Crystal; Space group; System; Functional; Remark; Transition level above valence band (0/-1) [eV]
Hf2N2S; P-3m1, No. 164; aluminum substituting for hafnium (Al_Hf); ML-DD-RSH-CAM; further charges may be stable; 0.00
SiC; R3m, No. 160; boron substituting for carbon (B_C); ML-HSE06; further charges may be stable; 0.81
SrGeTeO6; P312, No. 149; iodine substituting for tellurium (I_Te); ML-HSE06; further charges may be stable; 4.44
Mg4Al8TeAs8; Cmc21; Al vacancy; ML-HSE06; further charges may be stable; 0.41
CaAl2O7B2; R-3c, No. 167; lithium substituting for calcium (Li_Ca); ML-r²SCAN with HSE06 band edges; further charges may be stable; 1.81
NbInBa2O6; P21/c, No. 14; tantalum substituting for niobium (Ta_Nb); ML-HSE06; further charges may be stable; 4.63
WMoSe4; P-6m2; Mn on W's site; ML-HSE06; further charges may be stable; 0.71
Sr2AlNbO6; I4/m; Nb on Al's site; ML-r²SCAN with HSE06 band edges; further charges may be stable; 4.13
BeSi2B2; Pnma, No. 62; aluminum substituting for silicon (Al_Si); ML-r²SCAN with HSE06 band edges; further charges may be stable; 0.08
Y2C3N6; C2/m, No. 12; magnesium substituting for yttrium (Mg_Y); ML-HSE06; further charges may be stable; 0.68
PtN2S2; C2/m, No. 12; carbon substituting for nitrogen (C_N); ML-HSE06; further charges may be stable; 2.05
ordered SiTe0.25Se1.75; P2, No. 3; nickel substituting for tellurium (Ni_Te); ML-HSE06; further charges may be stable; 1.39